{"formula": "Sc4Ni2PdAg", "sg": "R-3m", "xc": "ML-r²SCAN", "real dielectric function ε1(633 nm)": -2}
{"formula": "ScHf2Mg", "sg": "I4/mmm", "xc": "ML-r²SCAN", "real dielectric function ε1(633 nm)": -4}
{"formula": "SrGa2Pt3", "sg": "P6/mmm", "xc": "ML-r²SCAN", "real dielectric function ε1(633 nm)": -10}
{"formula": "CaRuPt2Ga4", "sg": "R-3m", "xc": "ML-r²SCAN", "real dielectric function ε1(633 nm)": 1}
{"formula": "YNb2Ga", "sg": "I213", "xc": "ML-r²SCAN", "real dielectric function ε1(633 nm)": 0}
{"formula": "In4BiCr5", "sg": "Immm", "xc": "ML-r2SCAN+rVV10", "real dielectric function ε1(633 nm)": 3}
{"formula": "Mg5Zr3Te9Pd3", "sg": "Cmmm", "xc": "ML-r²SCAN", "real dielectric function ε1(633 nm)": 11}
{"formula": "BaCuAl", "sg": "P2_13", "xc": "ML-r²SCAN", "real dielectric function ε1(633 nm)": -4}
{"formula": "Mn9Co9Pd2Rh4", "sg": "Immm", "xc": "ML-r²SCAN", "real dielectric function ε1(633 nm)": 0}
{"formula": "Tm2Pd2In", "sg": "P4/mbm", "xc": "ML-r²SCAN", "real dielectric function ε1(633 nm)": -4}
{"formula": "BaCuIn3", "sg": "I4mm", "xc": "ML-r²SCAN", "real dielectric function ε1(633 nm)": -6}
{"formula": "Zn2Ga6Ru6Rh", "sg": "R3m", "xc": "ML-r²SCAN", "real dielectric function ε1(633 nm)": 1}
{"formula": "PdPtSn6", "sg": "C2/m", "xc": "ML-r²SCAN", "real dielectric function ε1(633 nm)": -15}
{"formula": "Zn15In2Ga30Rh10Au3", "sg": "P3m1", "xc": "ML-r²SCAN", "real dielectric function ε1(633 nm)": -4}
{"formula": "Hf8SiSn2GeC4", "sg": "I-4m2", "xc": "ML-r²SCAN", "real dielectric function ε1(633 nm)": 4}
{"formula": "Lu5Co19B6", "sg": "P6/mmm", "xc": "ML-r²SCAN", "real dielectric function ε1(633 nm)": -4}
{"formula": "Cr3S2", "sg": "Aem2", "xc": "ML-r²SCAN", "real dielectric function ε1(633 nm)": 6}
{"formula": "Rh6Zn5In", "sg": "Cmmm", "xc": "ML-r²SCAN", "real dielectric function ε1(633 nm)": 0}
{"formula": "ScHf5P6", "sg": "C2/m", "xc": "ML-r²SCAN", "real dielectric function ε1(633 nm)": 1}
{"formula": "Sc2RhNiGe2", "sg": "Pmc21", "xc": "ML-r²SCAN", "real dielectric function ε1(633 nm)": 4}
{"formula": "Sc2PtP", "sg": "Amm2", "xc": "ML-r²SCAN", "real dielectric function ε1(633 nm)": 11}
{"formula": "CaLaAl2GaPd2", "sg": "P42/mnm", "xc": "ML-r²SCAN", "real dielectric function ε1(633 nm)": -6}
{"formula": "La3Rh2PdIn3", "sg": "Pm", "xc": "ML-r²SCAN", "real dielectric function ε1(633 nm)": 2}
{"formula": "Zr3GaAl8", "sg": "R3m", "xc": "ML-r²SCAN", "real dielectric function ε1(633 nm)": 2}
{"formula": "Y3MgSn2", "sg": "P4/mmm", "xc": "ML-r²SCAN", "real dielectric function ε1(633 nm)": 2}
{"formula": "Y12AsPO4", "sg": "C2/m", "xc": "ML-r²SCAN", "real dielectric function ε1(633 nm)": 1}
{"formula": "Mg5WRh6", "sg": "Immm", "xc": "ML-r²SCAN", "real dielectric function ε1(633 nm)": 1}
{"formula": "Zr3Ru2Al3", "sg": "Cmcm", "xc": "ML-r²SCAN", "real dielectric function ε1(633 nm)": 0}
{"formula": "Y8Al2Zn5Fe3Ni6", "sg": "Fm-3m", "xc": "ML-r²SCAN", "real dielectric function ε1(633 nm)": -4}
{"formula": "Mg2WAg9", "sg": "P4/mmm", "xc": "ML-r²SCAN", "real dielectric function ε1(633 nm)": -15}
{"formula": "FeZnIn2", "sg": "Cmcm", "xc": "ML-r²SCAN", "real dielectric function ε1(633 nm)": -1}
{"formula": "VRhFe2", "sg": "P4/mmm", "xc": "ML-r²SCAN", "real dielectric function ε1(633 nm)": 4}